At the ML-GGA-PBEsol level, MgW2Ir3 [P4/mmm] shows a shear modulus G of 145 GPa. At the ML-r2SCAN+rVV10 level, tetragonal InSb2P3S12 [I-4] shows a shear modulus G of 13 GPa. At the ML-r²SCAN level, tetragonal Cd2Ga12Cu3Pd7 [P4mm] shows a shear modulus G of 27 GPa. According to ML-r²SCAN, monoclinic La3NiSnAsPd4 [Cm] has a shear modulus G of 28 GPa. According to ML-r²SCAN, triclinic calcium selenite [P-1] has a shear modulus G of 26 GPa. According to ML-r²SCAN, tetragonal Zr4InGa [P4/mcc] has a shear modulus G of 52 GPa. According to ML-r²SCAN, orthorhombic Pa2B2N3 [Pnnm] has a shear modulus G of 154 GPa. At the ML-r²SCAN level, tetragonal Pr6B8Sb4Mo15 [P4mm] shows a shear modulus G of 65 GPa. At the ML-r²SCAN level, LiCa2IrO6 [P1] shows a shear modulus G of 39 GPa. According to ML-r²SCAN, tetragonal ZrBaAl6 [P4/mmm] has a shear modulus G of 50 GPa. According to ML-r²SCAN, La4V3Ni [Pmm2] has a shear modulus G of 14 GPa. At the ML-r²SCAN level, Zn2Mo3Si4 [Pnma] shows a shear modulus G of 121 GPa. At the ML-r2SCAN+rVV10 level, monoclinic Sb4As4F8 [P21/c] shows a shear modulus G of 8 GPa. According to ML-r2SCAN+rVV10, orthorhombic Y2Pt9Al16 [Immm] has a shear modulus G of 67 GPa. According to ML-r²SCAN, monoclinic Sr4Cr3Si2Ir3O23 [Cc] has a shear modulus G of 48 GPa. According to ML-r²SCAN, cubic Fe3Pd24Si5 [Pm-3m] has a shear modulus G of 63 GPa.